Estimates, from a fitted model

For each compound: ML-estimated coefficient of thermal expansion [ppm/°C]; ML-estimated thermal conductivity k [W/(cm K)]; ML-estimated Young modulus [GPa]
Na5ClO6 34.9 0.0241 54
Ca4NdBi3O10 11.5 0.0125 90
magnesium selenate 12.5 0.052 110
Na0.98Fe0.3Co0.7O2 11.2 0.059 190
GaSb3SeO9 9.3 0.0275 110
Ba3Al8Ge2O19 7.0 0.0230 130
Cr0.44W0.56 5.3 0.90 350
NiCu2O3 11.4 0.066 140
V2SC 9.4 0.203 270
Sn0.3Ge0.7 6.5 0.078 90
RbCuP 26.5 0.0237 47
Ti4P2N4O7 6.8 0.051 200
La0.98Fe0.94V0.06O3 10.5 0.0474 200
Ba2AgInSe6Pt 13.4 0.0051 51
Eu0.99Ba0.01O 15.5 0.0258 140
MnZn2VO4 8.5 0.0461 140